Estimates for ideal, clean interfaces

At the ML-r2SCAN+rVV10 level, tetragonal MoO2 (100) deposited on Ti2O3 (01-12) shows a separation work of 2.68 J/m^2.

According to ML-r2SCAN+rVV10, Ag3Sn (100) deposited on Ta5N6 (0001) has a separation work of 2.16 J/m^2.

At the ML-r2SCAN+rVV10 level, LaInO3 (100) deposited on LaYO3 (100) shows a separation work of 2.6 J/m^2.

According to ML-r2SCAN+rVV10, Pnma Sr3SiO(010) on P4/nmm LiOH(001) has a separation work of 0.67 J/m^2.

At the ML-r2SCAN+rVV10 level, AuZn (110) deposited on Nb3Au (100) shows a separation work of 3.33 J/m^2.

According to ML-r2SCAN+rVV10, ZnSe (110) deposited on Ga2AsP (100) [zincblende (110)] has a separation work of 1.52 J/m^2.

According to ML-r2SCAN+rVV10, InN (11-20) deposited on BaZnF4 (010) has a separation work of 0.55 J/m^2.

At the ML-r2SCAN+rVV10 level, TiSi2 (010) (Fddd) deposited on WS2 (0001) (remark: this method failed a lab check: work of separation) shows a separation work of 0.42 J/m^2.